crystal; space group; case; theory; remark; (1+/0) thermodynamic transition level above the valence band edge [eV]
MgAl6InSiAs9; P42/nnm; native Si interstitial (Si_i); ML-HSE; further charges may be stable; 1.17
CaAlSbTe; P63mc; antisite Te on the Al sublattice (Te_Al); ML-DD-RSH-CAM; further charges may be stable; 0.54
Ag7AsSe2S4; P213; As-site Ge (Ge_As); ML-r²SCAN with HSE06 band edges; further charges may be stable; 0.19
CdS; F-43m; S-site Cl (Cl_S); ML-HSE; further charges may be stable; 2.11